Approximate values from a learned model for materials that may not exist (not simulated directly).

[ML-HSE06 + SOC] InP/InAs₁₋ₓSbₓ (x = 0.0625) heterojunction, strained to GaSb (001) (remark: this method failed a lab check): hole barrier from the first layer into the second = -0.31 eV
[ML-HSE06 + SOC] InₓAl₁₋ₓP (x = 0.8125)/In₀.₅₆₂₅Al₀.₄₃₇₅As₀.₃₁₂₅P₀.₆₈₇₅ heterojunction, strained to GaAs (001) (remark: this method failed a lab check): hole barrier from the first layer into the second = -0.02 eV
[ML-HSE06 + SOC] HgₓMg₁₋ₓTe (x = 0.0625)/InₓAl₁₋ₓSb (x = 0.875) heterojunction, strained to InAs₀.₁₈₇₅Sb₀.₈₁₂₅ (001) (remark: this method failed a lab check): hole barrier from the first layer into the second = -1.31 eV
[ML-HSE06 + SOC] In₀.₀₆₂₅Ga₀.₉₃₇₅As₀.₈₁₂₅P₀.₁₈₇₅/GaAs₁₋ₓPₓ (x = 0.875) heterojunction, strained to Ge (110) (remark: this method failed a lab check): hole barrier from the first layer into the second = 0.22 eV
[ML-HSE06 + SOC] Al₀.₀₆₂₅Ga₀.₉₃₇₅P₀.₅Sb₀.₅/GaAs₁₋ₓPₓ (x = 0.625) heterojunction, strained to GaAs (001) (remark: this method failed a lab check): hole barrier from the first layer into the second = 0.55 eV
[ML-HSE06 + SOC] In₀.₄₃₇₅Al₀.₃₇₅Ga₀.₁₈₇₅As/In₀.₃₇₅Al₀.₂₅Ga₀.₃₇₅As heterojunction, strained to GaAs₀.₇₅Sb₀.₂₅ (001) (remark: this method failed a lab check): hole barrier from the first layer into the second = -0.05 eV
[ML-HSE06 + SOC] Al₀.₁₂₅Ga₀.₈₇₅As₀.₆₂₅P₀.₃₇₅/InₓAl₁₋ₓAs (x = 0.375) heterojunction, strained to GaP (001) (remark: this method failed a lab check): hole barrier from the first layer into the second = -0.11 eV
[ML-HSE06 + SOC] MgS0.4375Te0.5625/Cd0.4375Mg0.5625S0.8125Se0.1875 on Ge(001) (remark: this method failed a lab check): hole barrier from the first layer into the second = 1.25 eV